Within ML-r2SCAN+U and HSE06, Na3Mg5Ni10AgO15 in C2, no. 5 is found to have an infrared intensity sum of 15289 km/mol.

Within ML-r2SCAN, Rb3Cr2O10 in P21/c, no. 14 is found to have a Debye temperature of 225 K.